Surrogate-model predictions

estimated r2SCAN+rVV10 run on HfSi₂(001) [Cmcm] on CaCN₂(011̄2) [R3̄m] (remark: this method failed a lab check: work of separation) finished: work of separation = 0.9 J/m²
estimated r2SCAN+rVV10 run on Co₂MnSi(110) [Fm3̄m] on Co₂FeAl(111) [Fm3̄m] finished: work of separation = 4.32 J/m²
estimated r2SCAN+rVV10 run on Fe₃Al(100) [Fm3̄m] on InGaP₂(001) [P4̄m2] [zincblende (100)] (remark: this method failed a lab check: work of separation) finished: work of separation = 3.06 J/m²
estimated r2SCAN+rVV10 run on ScAlN₂(110) [Pmc2₁] [wurtzite (10-10)] on Rb₂PtCl₆(110) [Fm3̄m] finished: work of separation = 0.79 J/m²